crystal  symmetry  case  theory  remark  result
Rb2YAcO4  P2/m  -  ML-r2SCAN+rVV10  -  estimated band gap 3.41 eV
Xe(111)/HfSe₂(0001) junction  -  -  ML-r2SCAN+rVV10 with HSE06 band edges  -  valence offset (film less substrate) -2.22 eV
NbCr2  P63/mmc  (10-13) surface  ML-r²SCAN  -  surface energy 3.27 J/m2
Ag₂IrRuO₆  No. 166  -  ML-r²SCAN  -  formation energy -0.66 eV/atom
(001)-oriented Sr₃In₄O₉ surface  No. 2  from the bulk band edges  ML-r²SCAN  -  ionization energy 5.47 eV
Na₁₂ZrV₂Sn₃  No. 44  Na–Sn antisite pair, charge: 0  ML-r²SCAN  -  energy to exchange two nearby atoms 0.80 eV
(211̄)-oriented CRhGe₂ surface  No. 14  -  an ML model of the study of adsorption in HSE06+D4 (starting from r2SCAN's structures)  -  adsorption energy of O by HSE06+D4 0.19 eV
Ca₂MgAs₂  No. 36  substitutional carbon on the arsenic site, under the most favorable growth conditions for the defect  ML-r2SCAN+rVV10 with HSE06 band edges  further charges may be stable  formation energy with Fermi level in mid gap 1.71 eV
N-terminated diamond(001)/NbIr interface  -  -  ML-r²SCAN  -  interface energy 2.98 J/m²
barium diselenide (BaSe₂)  No. 15  -  ML-r2SCAN+rVV10  without LO-TO splitting  highest zone-center phonon frequency 215 cm-1
Cs₁₄Ti₃B₂Br₈O₁₂  No. 1  -  ML-HSE  -  estimated band gap 4.58 eV
ZnPdAs6  C2/m  -  ML-r²SCAN  -  plasma frequency 2.85 eV
bis(guanidinium) hexafluorosilicate (SiC₂N₆H₁₂F₆)  No. 12  -  ML-r2SCAN+rVV10  without LO-TO splitting  highest zone-center phonon frequency 3732 cm-1
Zr4MnCuAgSe10  R-3m  Cu and Zr on each other's sites, charge: 0  ML-r²SCAN  -  energy to exchange two nearby atoms 1.10 eV
Ca2Y2Zr3Ti9O32  P-1  -  ML-r²SCAN  -  mean electron effective mass 8.9 m_e
ordered TlSrZrTa₀.₅Nb₀.₅O₆  No. 6  -  ML-r²SCAN  -  estimated band gap 2.26 eV
a-Bi₀.₄₁Ge₀.₃₈La₀.₂₁O₁.₆₉  -  -  ML-r2SCAN+rVV10  a learned potential made the glass  Young's modulus 57 GPa
junction between InN and Al₀.₆₈₇₅In₀.₃₁₂₅N, (0001) orientation, at the in-plane lattice constant of ZnO  -  -  ML-HSE06 + SOC  this method failed a lab check  hole barrier from the first layer into the second 0.79 eV
PtGe(001) contact on InF₃(101̄4), coincidence cell 2  -  -  ML-r2SCAN+rVV10 with HSE06 band edges  this method failed a lab check  electron barrier 1.34 eV
Ba2Ga2Ge2As  P42/mmc  -  ML-r²SCAN  -  plasma frequency 3.82 eV
Ru(0001) on LaScO3(100) (orthorhombic perovskite structure)  -  -  ML-r2SCAN+rVV10 with HSE06 band edges  -  electron barrier 2.36 eV
MgI₂(0001) on top of TaTe₂(201̄)  -  -  ML-r2SCAN+rVV10  this method failed a lab check  work of separation 0.22 J/m²
Tb₉PtAu₈Sn₅Ge₄  No. 119  -  ML-r²SCAN  -  bulk modulus 93 GPa
C₃₄H₁₈O₂₀Sr₅  No. 2  neutral oxygen monovacancy, O-rich regime  ML-r2SCAN+rVV10  -  formation energy 4.34 eV
Pm-3m NiAl(110) on P-4m2 Ga2AsP(100) [zincblende (110)]  -  -  ML-r2SCAN+rVV10 with HSE06 band edges  this method failed a lab check  electron barrier 0.84 eV
junction between β-Ga₁.₂₅Al₀.₇₅O₃ and β-AlGa₀.₅In₀.₅O₃, (2̄01) orientation, at the in-plane lattice constant of β-Ga₂O₃  -  -  an ML model of a dielectric-dependent hybrid + SOC  this method failed a lab check  hole barrier from the first layer into the second -0.35 eV
NaCd₃F₇  No. 15  -  ML-HSE  -  electronic permittivity 2.30
Pd(111) contact to 1L-Bi₂Te₃  -  -  ML-r2SCAN+rVV10 with HSE06 band edges  this method failed a lab check  electron barrier -0.41 eV
K₄H₃Br  No. 65  -  ML-r2SCAN+rVV10  -  estimated band gap 3.93 eV
carbon (C)  No. 194  Ag at infinite dilution  ML-r2SCAN+rVV10  -  heat of solution from its element 7.61 eV
amorphous yttrium tellurium oxynitride (Te/(Y+Te) = 0.1, N/(N+O) = 0.24)  -  -  ML-r²SCAN  a learned potential made the glass  static dielectric constant 20.3
Cu3HgRu4O12  C2/m  -  ML-r²SCAN  -  shear modulus 62 GPa